## CoWO₆B in Pmn2₁
ML-r²SCAN+U and HSE06 results
largest ωLO among the polar modes: 1441 1/cm

## Ag2Sb3Zn7 in P2/m
ML-r2SCAN results
min. plasma freq.: 2.07 eV

## film of I4/mmm MoSi₂(110) on Fm3̄m Na₂S(111), fit 2
ML-r²SCAN+rVV10 with HSE06 band edges results
remark: this method failed a lab check
p-type SBH: 2.28 eV

## Rh₅LaSi₂ in Immm
ML-r2SCAN results
lowest bare plasma energy over all polarisations: 3.50 eV

## BaMo₂O₁₂Ta₂ in P2₁/c
ML-r2SCAN results
F_vib(200 K): 55.6 meV per atom

## InLaSe₃ in Pmmn
ML-r²SCAN+rVV10 shifted to the HSE06 gap results
linear absorption coefficient (direct transitions, 589 nm): 4.7 per μm

## Zn2MgHfRh4 in R-3m
ML-r2SCAN results
density of states at the Fermi level: 0.365 per eV per atom

## Mg₃YLa₄ in P4/mmm
ML-r2SCAN results
ρλ: 24.8 ×10⁻¹⁶ Ω m²

## Pt₁₄PdHf in I4/mmm
ML-r2SCAN results
interband imaginary permittivity ε″ at 5 eV: 5.86

## Mo(110) on a B-terminated NbB₂(0001) substrate
ML-r²SCAN+rVV10 results
equilibrium interface separation deq: 1.81 Å

## schafarzikite-type CoAs₂O₄
ML-r2SCAN results
vibrational part of the static dielectric constant: 4.34

## Gd₂PBr in P6₃/mmc
ML-r2SCAN results
min. plasma freq.: 0.97 eV

## AuPdBaY in F4̄3m
ML-r2SCAN results
spectral reflectance R(λ) at 450 nm: 41.3 %

## NaLaBe₂GeBi in P2₁/m
ML-r2SCAN results
density of states at the Fermi level: 0.305 per eV per atom

## Mo₃N₂O₆ in C2/m
ML-r²SCAN shifted to the HSE06 gap results
linear absorption coefficient (direct transitions, 589 nm): 5.8 per μm

## IrBi₄La₃O₉ in P4mm
ML-r²SCAN+rVV10 results
net spin moment: 0.000 μ_B/atom

## VCoU in P6̄2m
ML-r2SCAN results
ρ_calc: 12.5 g/cm3

## LaMnC2 in Amm2, neutral Mn vacancy, Mn-rich
ML-r2SCAN results
formation energy without structural relaxation: 2.06 eV

## Ni₅BaGe₂ in Immm
ML-r2SCAN results
interband imaginary permittivity ε″ at 0.75 eV: 47.4

## AgCs₂Sb in Cmcm
ML-r²SCAN and r²SCAN+rVV10 results
electronic dipole polarizability: 25.9 Å³ per formula unit

## MgHfZn in I4mm
ML-r2SCAN results
luminous transmittance of a 10 nm thick film: 22.2 %

## Ba4SrMo3O12 in Immm
ML-r²SCAN+U shifted to the HSE06 gap results
RI at 589 nm (along c): 2.27

## Rh₄Ga₁₃ZnSm₁₈ in Cmmm
ML-r2SCAN results
hyperbolic bandwidth: 0.000 eV

## Ge5H10F2O in Cc
ML-r²SCAN+rVV10 results
A^U: 1.35